Machine-learning estimates, not calculations

Calculations on a substitutional Re impurity at the C site paired with a substitutional Sn impurity at the Si site (Re_C–Sn_Si) in 4H-silicon carbide with ML-estimated hybrid DFT (HSE06) yield a complex binding energy ((Re_C–Sn_Si)^{-1} formed from Re_C^{-1} + Sn_Si^{0}, positive = bound) of 0.21 eV. With estimated hybrid DFT (HSE06), we obtain for a substitutional Nb impurity at the Hf site paired with a substitutional Se impurity at the O site (Nb_Hf–Se_O) in monoclinic hafnium oxide (P21/c, monoclinic) (remark: shallow levels aren't counted) a transition level ε(0/+1) measured from the VBM of 3.68 eV. Calculations on a substitutional C impurity at the N site paired with the Ni interstitial (C_N–Ni_i) in wurtzite gallium nitride with estimated hybrid DFT (HSE06) yield a complex binding energy (EF at the CBM, positive = bound) of 0.38 eV.